# Surrogate-model predictions for possibly hypothetical materials (not simulated directly)

According to ML-r2SCAN, Y4PtZn2Al (R-3m) has a heat of formation of -0.6 eV atom⁻¹.
At the ML-RPBE level, a (101)-oriented surface of CaAlGe3 (P4/nmm) shows an energy of hydrogen adsorption with the revised Perdew–Burke–Ernzerhof (RPBE) functional of -0.2 eV.